Approximate values: calculated results with some random noise added.

For the metastable transition level above valence band (+3/+2) of a missing oxygen atom next to an interstitial hydrogen atom (v_O–H_i) in C-type yttrium oxide, approximate r²SCAN yields 2.34 eV.
System: a substitutional gallium impurity at the a-Ti0.50(Si,Ge)0.50-on-Si0.5Ge0.5 contact (sample 17, atomic plane 4, Si site 1, first shell of 2 Ge and 2 Si); functional: approximate HSE06 + SOC; segregation energy from the bulk: -0.3 eV.
System: diffusion of interstitial gold in bixbyite yttrium oxide (charge state +1); functional: approximate r²SCAN; migration barrier (in all three dimensions): about 1.14 eV.
Within approximate HSE06, the binding energy (positive if they attract) (Fermi level at the valence band's top) for a carbon substitutional on nitrogen next to a germanium substitutional on silicon (C_N–Ge_Si) in beta-silicon nitride comes to about -0.07 eV.
The lowest energy found relative to the nearest pair (charge 0, 4.5 Å apart) for As on N's site next to P on N's site in wurtzite GaN (P63mc), according to approximate r²SCAN, is -0.24 eV.
For the 2D heterostructure ZrSeS/PtTeS (remark: this method failed a lab check: barrier for holes), the approximate r2SCAN+rVV10 with HSE06 band edges hole barrier from the lower sheet into the upper is -0.25 eV.
For the lowest energy found relative to the nearest pair (charge -2, 4.35 Å apart) for F on O's site next to a vacancy of Al in rhombohedral LaAlO3 (R-3c), the approximate r²SCAN value is about 0.65 eV.
Based on approximate r²SCAN, the metastable transition level above valence band (+1/0) for O on N's site next to S on N's site in BN (F-43m) is estimated at 3.78 eV.
For an aluminum substitutional on gallium next to an interstitial fluorine atom (Al_Ga–F_i) in IGZO (P2/m, an ordered alloy) (remark: Al_Ga–F_i can rearrange into a lower defect; F_i can rearrange into a lower defect), we find the approximate HSE06 binding energy (positive if they attract) (between neutral defects) to be 0.35 eV.
What does approximate HSE06 + SOC give for the hole barrier from the first layer into the second of the GaAs1−xPx (x = 0.5625)/In0.625Al0.375As0.125P0.875 interface, strained to GaAs (001)? 0.50 eV.
In the approximate r²SCAN description of a crystalline Zr3NbC4 electrode on amorphous Al2O3, with 4.5 interfacial O atoms per nm² (remark: a learned potential made the glass), the unrelaxed work of separation is about 2.54 J/m².
Turning to GaAs on Ge(001) with Tl incorporated on Ge sites at the interface (1.55×10¹⁴ per cm²), the approximate r²SCAN energy relative to the main interface site (in place of Ge, in the interior of Ge) amounts to 0.60 eV.
Applied to B_Si at the a-Ti0.50Si0.50/Si contact (plane 5, site 1, 4 Si neighbours, sample 10), approximate HSE06 + SOC gives the shift of the electron barrier as about 1.3 eV.
The entry for v_Ag-mediated Ga_Ag diffusion in fcc silver records the approximate r²SCAN vacancy formation energy as about 0.63 eV.
